Estimated by a model fitted to DFT

{"compound": "monoclinic ordered Hf₀.₅Zr₀.₅O₂", "space_group": "Pc", "system": "Ta_Zr-La_Hf complex, chemically ordered alloy", "method": "ML-HSE06", "remark": "shallow levels aren't counted", "(-/2-) CTL below the CBM [eV]": 0.38}
{"compound": "anatase titanium dioxide", "system": "Feᵢ-Al_Ti complex", "method": "ML-estimated HSE06", "remark": "shallow levels aren't counted", "(2+/+) CTL below the CBM [eV]": 1.81}